Rough figures, taken from calculations and perturbed at random

ferroelectric orthorhombic HfO2, vacant Hf site adjacent to an interstitial H atom / approximate HSE06 (remark: the host may rearrange around v_Hf–H_i(+1); v_Hf(0) can rearrange into a lower defect; the host may rearrange around v_Hf(0); v_Hf can rearrange into a lower defect) / binding energy (energy cost of separating the pair) for Va(Hf)^{0} + H(i)^{+1} -> (Va(Hf)-H(i))^{+1} 1.33 eV
corundum Al2O3, diffusion of the Ca(Al)-Va(Al) complex, charge state -4 / approximate HSE06 (remark: 2 of the search's elastic bands or relaxations gave no result, which could hide a lower path; The guest and the vacancy have formal charges of one sign, so they may repel, and be kept together only by the definition) / (0 0 1) in-plane migration barrier 2.17 eV